Surrogate-model predictions

- Fm-3m Cu(111) on P4/mmm NbIr(100): surrogate r²SCAN+rVV10 interfacial work of separation 3.85 J m⁻²
- R-3c Fe2O3(01-12) on R-3m B6O(01-12): surrogate r²SCAN+rVV10 interfacial work of separation 2.83 J m⁻²
- SrUO4(01-12)/BaZnO2(10-10) interface: surrogate r²SCAN+rVV10 interfacial work of separation 1.12 J m⁻²
- Nb5Se4(100)/AlP(110) interface: surrogate r²SCAN+rVV10 (remark: this method failed a lab check: work of separation) interfacial work of separation 0.41 J m⁻²
- Fd-3m ZnCr2O4(100) on Pa-3 RuSe2(100): surrogate r²SCAN+rVV10 interfacial work of separation 1.71 J m⁻²
- Ti3Se4(10-10)/Th(110) interface: surrogate r²SCAN+rVV10 interfacial work of separation 2.21 J m⁻²
- CoSn(10-10)/SrNb4O6(001) interface: surrogate r²SCAN+rVV10 interfacial work of separation 1.46 J m⁻²
- I4/mmm VNi3(112) on P-3m1 BaMg2Sb2(0001): surrogate r²SCAN+rVV10 (remark: this method failed a lab check: work of separation) interfacial work of separation 2.04 J m⁻²
- NbB2(10-11)/Ti2AlC(0001) interface: surrogate r²SCAN+rVV10 interfacial work of separation 4.46 J m⁻²
- P-62m Pd2Si(0001) on P63/mmc MnAs(10-11): surrogate r²SCAN+rVV10 interfacial work of separation 2.17 J m⁻²
- Fd-3m HfMo2(110) on I4/mmm Y2BiO2(101): surrogate r²SCAN+rVV10 interfacial work of separation 2.57 J m⁻²
- VN(100)/CoCr2O4(100) interface: surrogate r²SCAN+rVV10 (remark: this method failed a lab check: work of separation) interfacial work of separation 2.58 J m⁻²
- TiSe2(0001)/KCuO2(110) interface: surrogate r²SCAN+rVV10 (remark: this method failed a lab check: work of separation) interfacial work of separation 0.27 J m⁻²
- Sc3InN(110)/Nb3Au(110) interface: surrogate r²SCAN+rVV10 interfacial work of separation 3.01 J m⁻²
- P-6m2 TaN(10-10) on Fd-3m YNi2(111): surrogate r²SCAN+rVV10 interfacial work of separation 2.96 J m⁻²
- Cmcm YBO3(100) on Pm-3m Na3OCl(110): surrogate r²SCAN+rVV10 interfacial work of separation 1.79 J m⁻²
- Im-3m Nb(110) on Pm-3m Ti3AlN(100): surrogate r²SCAN+rVV10 interfacial work of separation 3.62 J m⁻²
- Ce(001) coating on B-type pentoxide-type Ta2O5(111): surrogate r²SCAN+rVV10 (remark: this method failed a lab check: a work of adhesion's change between two substrates) interfacial work of separation 2.17 J m⁻²
- I4/mmm ZrH2(101) on Cmcm HfSi2(001): surrogate r²SCAN+rVV10 interfacial work of separation 2.15 J m⁻²
- P4/mmm BaNb4O6(001) on F-43m BP(100): surrogate r²SCAN+rVV10 (remark: this method failed a lab check: work of separation) interfacial work of separation 1.7 J m⁻²
- Nb4O5(100)/NdCuS2(001) interface: surrogate r²SCAN+rVV10 (remark: this method failed a lab check: work of separation) interfacial work of separation 1.87 J m⁻²
- BaS(100)/BeO(10-10) interface: surrogate r²SCAN+rVV10 interfacial work of separation 0.97 J m⁻²
- Pd3B(010)/ScRh3(111) interface: surrogate r²SCAN+rVV10 interfacial work of separation 3.19 J m⁻²
- Fd-3m Si(110) on Pnnm FeP2(010): surrogate r²SCAN+rVV10 interfacial work of separation 2.26 J m⁻²
- WC(11-20)/Mg(0001) interface: surrogate r²SCAN+rVV10 interfacial work of separation 2.59 J m⁻²
- I4/m Nb5Te4(100) on Fm-3m Pb(110): surrogate r²SCAN+rVV10 interfacial work of separation 0.47 J m⁻²
- Sc3InN(110)/AgCl(110) interface: surrogate r²SCAN+rVV10 (remark: this method failed a lab check: work of separation) interfacial work of separation 2.21 J m⁻²
- ScPd3(111)/WC(10-10) interface: surrogate r²SCAN+rVV10 interfacial work of separation 3.71 J m⁻²
- Zr3Te(100)/LaMg(100) interface: surrogate r²SCAN+rVV10 interfacial work of separation 2.25 J m⁻²
- Cmcm SrSn(111) on P63/mmc NiSb(10-11): surrogate r²SCAN+rVV10 interfacial work of separation 1.85 J m⁻²
- HfH2(101)/Zr(10-11) interface: surrogate r²SCAN+rVV10 interfacial work of separation 3.1 J m⁻²
- PtSn2(111)/ScRh3(111) interface: surrogate r²SCAN+rVV10 interfacial work of separation 2.65 J m⁻²